ML estimates (not simulated directly):

With ML-r²SCAN, we obtain for Ti6NS2 (space group No. 12) a Drude plasma energy ħΩ_p of 2.9 eV.

With ML-r2SCAN, from the Fermi surface, we obtain for CuAg2Zn3 (space group No. 123) an average plasma frequency of 8.9 eV.

Calculations on Li7La42ZnIn14Rh15 (space group C2/m) with ML-r²SCAN yield a Drude plasma energy ħΩ_p of 1.5 eV.

Calculations on LaZr3TiC2N (space group No. 62) with ML-r²SCAN yield a Drude plasma energy ħΩ_p of 2.7 eV.

With ML-r²SCAN, we obtain for MgCoRu2Sn2 (space group No. 166) a Drude plasma energy ħΩ_p of 3.4 eV.

With ML-r²SCAN, we obtain for YHfZn2 (space group No. 123) a Drude plasma energy ħΩ_p of 3.4 eV.

Calculations on Ba2Ni4ZnP3 (space group No. 115) with ML-r²SCAN yield a Drude plasma energy ħΩ_p of 3.5 eV.

Calculations on La2AlCo8Si7 (space group No. 10) with ML-r²SCAN yield a Drude plasma energy ħΩ_p of 2.9 eV.

Calculations on Ba12Sr6MnAu2 (space group No. 12) with ML-r²SCAN yield a Drude plasma energy ħΩ_p of 1.2 eV.

Calculations on La2RuCu3 (space group No. 8) with ML-r²SCAN yield a Drude plasma energy ħΩ_p of 2.8 eV.

With ML-r²SCAN, we obtain for As4Mg3Sn (space group No. 166) a Drude plasma energy ħΩ_p of 3.8 eV.

With ML-r²SCAN, we obtain for Y3Pd4Sn7 (space group No. 12) a Drude plasma energy ħΩ_p of 3.2 eV.